formula  symmetry  theory  birefringence at 589 nm
C13H10Ti2O  P21  ML-r2SCAN+rVV10 shifted to the HSE06 gap  0.214
Ca6MoO6(LaO3)2  R-3  ML-r2SCAN+rVV10 shifted to the HSE06 gap  0.0236
F48Ge7Sn8V  Fmmm  ML-r2SCAN shifted to the HSE06 gap  0.027
BCl3Cs  Pnnm  ML-r2SCAN+rVV10 shifted to the HSE06 gap  0.047
AgSSbSe  Pnma  ML-r2SCAN shifted to the HSE06 gap  0.97
CsYO2  P21/c  ML-r2SCAN shifted to the HSE06 gap  0.034
Ag3Cd3Ga2InSe9  P-1  ML-r2SCAN+rVV10 shifted to the HSE06 gap  0.077
sodium yttrium zinc chloride (NaYZnCl6)  P-31c  an ML model of an independent-particle absorption spectrum (r2SCAN+rVV10, shifted to HSE06's gap)  0.036
C15H10VO7  C2/c  ML-r2SCAN+rVV10 shifted to the HSE06 gap  0.41
Ba2Mn4ZnSbO16  Pc  ML-r2SCAN+U shifted to the HSE06 gap  0.188
K2O4PRb  P1  ML-r2SCAN shifted to the HSE06 gap  0.0064
C28H20ZnN8O12  C2  ML-r2SCAN+rVV10 shifted to the HSE06 gap  0.50
SrLaGa3S7  Cmm2  ML-r2SCAN shifted to the HSE06 gap  0.094
tungsten selenide (W7Se22)  P1  ML-r2SCAN+rVV10 shifted to the HSE06 gap  0.55
Cs3TlI4  Cmmm  ML-r2SCAN shifted to the HSE06 gap + SOC  0.0058
La2HfO4Se  P4/mmm  ML-r2SCAN shifted to the HSE06 gap  0.062